La0.5Y0.5Al0.5In0.5O3/PbZrO3 on SrSn0.75Ti0.25O3(001) by an ML model of a dielectric-dependent hybrid + SOC (remark: this method failed a lab check) -> hole barrier from the first layer into the second -1.01 eV
β-Al0.5In0.25Ga1.25O3–β-(Al0.625Ga0.375)2O3 heterointerface on β-Al0.25In0.25Ga1.5O3(−201) by an ML model of a dielectric-dependent hybrid + SOC (remark: this method failed a lab check) -> hole barrier from the first layer into the second 0.39 eV
PbTiO3–AgNbO3 heterointerface on KTaO3(001) by an ML model of a dielectric-dependent hybrid + SOC (remark: this method failed a lab check) -> hole barrier from the first layer into the second 0.29 eV
β-AlGaO3–β-Al1.5In0.25Ga0.25O3 heterointerface on β-Al0.75Ga1.25O3(001) by an ML model of a dielectric-dependent hybrid + SOC (remark: this method failed a lab check) -> hole barrier from the first layer into the second 0.13 eV
Ba0.5Sr0.5HfO3/SrSnO3 on LaInO3(001) by an ML model of a dielectric-dependent hybrid + SOC (remark: this method failed a lab check) -> hole barrier from the first layer into the second 0.09 eV
SrZr0.75Sn0.25O3–KTaO3 heterointerface on PbZr0.25Sn0.75O3(001) by an ML model of a dielectric-dependent hybrid + SOC (remark: this method failed a lab check) -> hole barrier from the first layer into the second -0.56 eV
β-(Al0.75In0.25)2O3–β-(Al0.25Ga0.75)2O3 heterointerface on β-Al0.5Ga1.5O3(010) by an ML model of a dielectric-dependent hybrid + SOC (remark: this method failed a lab check) -> hole barrier from the first layer into the second -0.30 eV
NaTaO3–LaSc0.5In0.5O3 heterointerface on KNbO3(001) by an ML model of a dielectric-dependent hybrid + SOC (remark: this method failed a lab check) -> hole barrier from the first layer into the second -0.09 eV
KNbO3/K0.5Ag0.5TaO3 on PbHfO3(001) by an ML model of a dielectric-dependent hybrid + SOC (remark: this method failed a lab check) -> hole barrier from the first layer into the second 0.12 eV
KNbO3–LaGa0.75In0.25O3 heterointerface on PbZr0.25Ge0.75O3(001) by an ML model of a dielectric-dependent hybrid + SOC (remark: this method failed a lab check) -> hole barrier from the first layer into the second 0.07 eV
β-(In0.25Ga0.75)2O3–β-Ga2O3 heterointerface on β-Al0.5In0.25Ga1.25O3(−201) by an ML model of a dielectric-dependent hybrid + SOC (remark: this method failed a lab check) -> hole barrier from the first layer into the second 0.27 eV
PbSnO3–LaInO3 heterointerface on BiSc0.75In0.25O3(001) by an ML model of a dielectric-dependent hybrid + SOC (remark: this method failed a lab check) -> hole barrier from the first layer into the second 0.42 eV
BiAl0.75Sc0.25O3–LaAl0.25Sc0.75O3 heterointerface on K0.5Na0.5NbO3(001) by an ML model of a dielectric-dependent hybrid + SOC (remark: this method failed a lab check) -> hole barrier from the first layer into the second 0.72 eV
KTaO3–LaAl0.5Sc0.5O3 heterointerface on KTaO3(001) by an ML model of a dielectric-dependent hybrid + SOC (remark: this method failed a lab check) -> hole barrier from the first layer into the second -0.08 eV
PbTiO3–Y0.5Bi0.5Al0.25Sc0.75O3 heterointerface on AgNbO3(001) by an ML model of a dielectric-dependent hybrid + SOC (remark: this method failed a lab check) -> hole barrier from the first layer into the second 0.07 eV
β-AlGaO3–β-AlIn0.25Ga0.75O3 heterointerface on β-Al1.5In0.5O3(010) by an ML model of a dielectric-dependent hybrid + SOC (remark: this method failed a lab check) -> hole barrier from the first layer into the second 0.08 eV
CaSnO3/Ba0.5Pb0.5Zr0.75Ti0.25O3 on LaGa0.25Sc0.75O3(001) by an ML model of a dielectric-dependent hybrid + SOC (remark: this method failed a lab check) -> hole barrier from the first layer into the second -1.41 eV
AgNbO3–KNbO3 heterointerface on KTa0.5Nb0.5O3(001) by an ML model of a dielectric-dependent hybrid + SOC (remark: this method failed a lab check) -> hole barrier from the first layer into the second 0.65 eV
PbTiO3–SrHf0.75Sn0.25O3 heterointerface on La0.5Bi0.5Ga0.75In0.25O3(001) by an ML model of a dielectric-dependent hybrid + SOC (remark: this method failed a lab check) -> hole barrier from the first layer into the second 1.66 eV
KTa0.5Nb0.5O3–AgSbO3 heterointerface on SrTiO3(001) by an ML model of a dielectric-dependent hybrid + SOC (remark: this method failed a lab check) -> hole barrier from the first layer into the second -0.76 eV
β-(Al0.25Ga0.75)2O3–β-(Al0.625Ga0.375)2O3 heterointerface on β-Al0.5In0.25Ga1.25O3(010) by an ML model of a dielectric-dependent hybrid + SOC (remark: this method failed a lab check) -> hole barrier from the first layer into the second 0.15 eV
β-(Al0.375Ga0.625)2O3–β-(Al0.75Ga0.25)2O3 heterointerface on β-Al1.5Ga0.5O3(010) by an ML model of a dielectric-dependent hybrid + SOC (remark: this method failed a lab check) -> hole barrier from the first layer into the second 0.17 eV
KNbO3/La0.5Y0.5Al0.5Sc0.5O3 on NaTaO3(001) by an ML model of a dielectric-dependent hybrid + SOC (remark: this method failed a lab check) -> hole barrier from the first layer into the second 0.06 eV
PbHfO3–SrHfO3 heterointerface on La0.5Bi0.5ScO3(001) by an ML model of a dielectric-dependent hybrid + SOC (remark: this method failed a lab check) -> hole barrier from the first layer into the second 1.27 eV
NaSbO3–CaSnO3 heterointerface on LaAlO3(001) by an ML model of a dielectric-dependent hybrid + SOC (remark: this method failed a lab check) -> hole barrier from the first layer into the second -0.29 eV
NaTa0.25Sb0.75O3–K0.5Na0.5Nb0.5Sb0.5O3 heterointerface on GdScO3(001) by an ML model of a dielectric-dependent hybrid + SOC (remark: this method failed a lab check) -> hole barrier from the first layer into the second -0.15 eV
BaSn0.75Ti0.25O3–Ba0.5Sr0.5ZrO3 heterointerface on LaSc0.5In0.5O3(001) by an ML model of a dielectric-dependent hybrid + SOC (remark: this method failed a lab check) -> hole barrier from the first layer into the second 0.12 eV
Sr0.5Pb0.5TiO3–K0.5Na0.5TaO3 heterointerface on Y0.5Bi0.5Sc0.75Lu0.25O3(001) by an ML model of a dielectric-dependent hybrid + SOC (remark: this method failed a lab check) -> hole barrier from the first layer into the second 1.02 eV
LaAl0.75Sc0.25O3–LaGaO3 heterointerface on Ba0.5Sr0.5TiO3(001) by an ML model of a dielectric-dependent hybrid + SOC (remark: this method failed a lab check) -> hole barrier from the first layer into the second 0.06 eV
NaSbO3–La0.5Bi0.5Al0.25Lu0.75O3 heterointerface on LaScO3(001) by an ML model of a dielectric-dependent hybrid + SOC (remark: this method failed a lab check) -> hole barrier from the first layer into the second -1.40 eV
β-Al0.25In0.25Ga1.5O3–β-AlGaO3 heterointerface on β-Al0.25Ga1.75O3(−201) by an ML model of a dielectric-dependent hybrid + SOC (remark: this method failed a lab check) -> hole barrier from the first layer into the second 0.32 eV
SrZrO3–LaAl0.75Y0.25O3 heterointerface on Na0.5Ag0.5NbO3(001) by an ML model of a dielectric-dependent hybrid + SOC (remark: this method failed a lab check) -> hole barrier from the first layer into the second -0.44 eV